| Formula | Method | Interface energy E_int [J/m2] |
|---|---|---|
| Zr5Si3 on CdSe(000-1) | ML-r²SCAN | -0.44 |
| HfPt3/BAs(110) stack | ML-r²SCAN | 1.68 |
| TaRh3/ZnO(0001) stack | ML-r²SCAN | 1.13 |
| YB12/3C-SiC(100) stack | ML-r²SCAN | 2.07 |
| MnAs on Si(001), with segregated Zr | ML-r²SCAN | 1.57 |
| Rh/6H-SiC(000-1) stack | ML-r²SCAN | -0.40 |
| Au on In2AsP(110) | ML-r²SCAN | 0.45 |
| ScSi/F-terminated diamond(110) stack | ML-r²SCAN | -4.55 |